Machine-learning estimates for possibly hypothetical materials:

We ran ML-r²SCAN+rVV10 on Ra3SiTe3S in P-1 and found that its mean electron mass is 0.73 m_e.
When monoclinic Na₆TaAg₂Sb₃Br₄F₂₄ in P2/c, #13 is calculated with ML-r²SCAN+rVV10, the mean electron mass is 1.19 m_e.
When monoclinic K₂NaVBr₆ in Cm, #8 is calculated with ML-r²SCAN+U+rVV10, the mean electron mass is 15.1 m_e.
We ran ML-r²SCAN on PdHfF6 in P-31c and found that its mean electron mass is 47 m_e.
We ran ML-r²SCAN+rVV10 on C8H9NO in P-3m1 and found that its mean electron mass is 3.9 m_e.
When monoclinic Si₁₃H₉FN₂O₄ in P2₁, #4 is calculated with ML-r²SCAN+rVV10, the mean electron mass is 1.98 m_e.
When monoclinic CsK₄LaS₆O₂₄ in Pc, #7 is calculated with ML-r²SCAN, the mean electron mass is 48 m_e.
We ran ML-r²SCAN+rVV10 on rhombohedral K₂PbMnBr₆ in R3, #146 and found that its mean electron mass is 1.62 m_e.
We ran ML-r²SCAN+rVV10 on CaSnBr3F3 in P-43m and found that its mean electron mass is 0.50 m_e.
When orthorhombic CuBe₂P₂N₅ in Cmc2₁, #36 is calculated with ML-r²SCAN+rVV10, the mean electron mass is 0.71 m_e.
We ran ML-r²SCAN+rVV10 on monoclinic GdAsO₃ in P2₁/m, #11 and found that its mean electron mass is 1.24 m_e.
When triclinic C₁₂H₈CuMo₃N₄O₁₁ in P1̄, #2 is calculated with ML-r²SCAN+rVV10, the mean electron mass is 17.3 m_e.
We ran ML-r²SCAN+rVV10 on monoclinic CdAgBiTe₃ in P2₁/m, #11 and found that its mean electron mass is 0.258 m_e.
When triclinic Ba₆Sc₂InH₃O₉ in P1̄, #2 is calculated with ML-r²SCAN, the mean electron mass is 2.01 m_e.
We ran ML-r²SCAN on triclinic Al₁₁O₁₅N in P1, #1 and found that its mean electron mass is 0.40 m_e.
When triclinic RbAlBr₆ in P1, #1 is calculated with ML-r²SCAN+rVV10, the mean electron mass is 4.4 m_e.
When monoclinic Sr₃LiRhO₆ in C2/c, #15 is calculated with ML-r²SCAN, the mean electron mass is 12.3 m_e.
When VHAt4 in I-4 is calculated with ML-r²SCAN+U+rVV10, the mean electron mass is 3.4 m_e.
We ran ML-r²SCAN+U on orthorhombic AuV₂O₆ in Ibam, #72 and found that its mean electron mass is 4.7 m_e.
When tetragonal Cs₂Cu₂TiTe₄ in P4₂/mcm, #132 is calculated with ML-r²SCAN+rVV10, the mean electron mass is 0.92 m_e.
We ran ML-r²SCAN on rhombohedral Li₃TlF₆ in R3̄, #148 and found that its mean electron mass is 0.97 m_e.
When monoclinic CoCu₂Hg₂PdF₁₂ in C2, #5 is calculated with ML-r²SCAN, the mean electron mass is 5.3 m_e.
We ran ML-r²SCAN+rVV10 on monoclinic CdC₆H₉N₉·3H₂O in Cc, #9 and found that its mean electron mass is 4.4 m_e.
We ran ML-r²SCAN on weberite Na₂CuInF₇ and found that its mean electron mass is 13.3 m_e.